Approximate values: calculated results with some random noise added.

Turning to Sb migration by the interstitial mechanism in HfZrO4 (Pc, ordered ferroelectric, charge +5) (remark: The r2SCAN search in the smaller supercell gave a path whose top lies 0.3 eV above this path's highest saddle in that same cell; In r2SCAN the search met a form with two or more host atoms on other elements' sites, 2.4 eV under the path's top), the approximate r2SCAN migration barrier in the (0 1 0) plane amounts to about 2.64 eV.
The approximate r2SCAN number for the energy change on moving the impurity from bulk silicon to the interface of interfacial O_i in Si₀.₅Ge₀.₅/Si(001) (incorporated dose: 0.84x10^14 at/cm2) (remark: the alloy is an ordered stand-in) is about -0.1 eV.
The predicted transition level ε(0/-2) measured from the VBM for the Ge(Al)–Nᵢ pair in aluminum nitride, using approximate PBE0, is 4.78 eV.
Going by approximate HSE06+SOC, the valence-band edge of GaAs above that of In₀.₅₆₂₅Ga₀.₄₃₇₅As₀.₀₆₂₅P₀.₉₃₇₅ for the interface of GaAs with In₀.₅₆₂₅Ga₀.₄₃₇₅As₀.₀₆₂₅P₀.₉₃₇₅, strained to GaAs (001) should be 0.24 eV.
